# ML estimates for known or invented materials

Within ML-r2SCAN+rVV10, P6<sub>4</sub>22 TaSi<sub>2</sub>(10-10) on P2<sub>1</sub>/c LaTaO<sub>4</sub>(100) (remark: this method failed a lab check) is found to have an ideal work of separation of 1.68 J m⁻².
orthorhombic LiInO<sub>2</sub> (space group #33) was studied in ML-DFT-r2SCAN, where its optical dielectric constant equals 3.66.
Within ML-r2SCAN+rVV10 with HSE06 band edges, an I4/mmm In(110)/P-3m1 La<sub>2</sub>O<sub>3</sub>(01-11) stack (remark: this method failed a lab check) is found to have an electron barrier height of 2.07 eV.
cubic Ta<sub>3</sub>Rh (space group #223) was studied in ML-DFT-r2SCAN, where its bulk modulus B<sub>0</sub> equals 241 GPa.
melt-quenched amorphous Co–Ni–H (80 at.% Co, 11 at.% Ni and 9 at.% H, 2.235 g/cc) was studied in ML-DFT-r2SCAN (remark: a learned potential made the glass), where its DC dielectric constant equals 14.2.
orthorhombic CuSSrTe<sub>2</sub>Y (space group Cmcm) (calculated at 300 K) was studied in ML-r2SCAN+rVV10, where its isotopically pure lattice thermal conductivity equals 2.12 W/mK.
LaYFeRu3 (space group R-3m) was studied in ML-DFT-r2SCAN, where its ΔH<sub>f</sub> equals -0.16 eV/atom.
Within ML-r2SCAN+rVV10, monolayer α-In2Se3 (octahedral In down) on PdTe2 is found to have an unrelaxed interfacial cleavage energy of 0.33 J m⁻².